Approximate values from a learned model for possibly hypothetical materials (not first-principles results).

[ML-r2SCAN meta-GGA] melt-quenched amorphous silicon lanthanum calcium oxynitride (La/(Si+La+Ca) = 0.1, Ca/(Si+La+Ca) = 0.06, N/(N+O) = 0.25) (remark: a learned potential made the glass): static relative permittivity εr = 7.5